Machine-learning estimates, not calculations

Crystal & Space group & Case & Theory & Remark & Transition level ε(0/-1) measured from the VBM [eV] \\
\hline
o-hafnium(IV) oxide & Pca2_1 & sodium-oxygen pair (Na_Hf–O_i) & ML-HSE06 hybrid DFT & shallow levels aren't counted & 1.21 \\